Estimates, from a fitted model

For each compound: ML-estimated a-axis length [Angstrom]; ML-estimated coefficient of thermal conductivity [W/(m K)]
ZnH2CS3 (space group R-3) 12.10 1.6
ScPtSi (space group P6₃/mmc, no. 194) 4.941 17
Mn₄Sr₅Gd₈O₂₁ (space group I4/m, no. 87) 9.10 1.8
KBaAs (space group P6̄2m, no. 189) 8.42 1.0
SeCl2 (space group P-3m1) 7.55 1.5
Y₂NiPd₄Ge₂ (space group I4/mmm, no. 139) 7.89 9
La₄ZnOs (space group F4̄3m, no. 216) 13.60 0.73
Bi₄Ge₀.₆₂Si₂.₃₈O₁₂ (space group I4̄3d, no. 220) 10.86 2.3